RaSrTa2Te7 [Immm] was studied in ML-r²SCAN, where its elastic constant (C12) equals 21 GPa.
Ni(111)/Li2O(110) was studied in ML-r2SCAN+rVV10 (remark: this method failed a lab check), where its contact angle equals 119 degrees.
The (001) surface of Y2ZnO4 [C2/m] (from the bulk band edges) was studied in ML-r²SCAN, where its electron affinity equals 2.78 eV.
a (103)-oriented tin monosulfide surface [P4/nmm] (from the bulk band edges) was studied in ML-r2SCAN+rVV10, where its electron affinity equals 3.84 eV.
Mg4TaV2C4 [Fddd] was studied in ML-r²SCAN, where its size of the spin polarisation at Fermi level equals 1.7 %.
Hf4Mg3Ti16Ag8Sb [I-4m2] was studied in ML-r²SCAN, where its cohesive energy equals 4.19 eV/atom.
Cs2PdSe2 [Immm] was studied in ML-r2SCAN+rVV10 shifted to the HSE06 gap, where its refractive index at 589 nm (along c) equals 2.21.
sodium hexafluoroscandate [P21/c] was studied in ML-r2SCAN+U, where its zero point energy equals 45.0 meV/atom.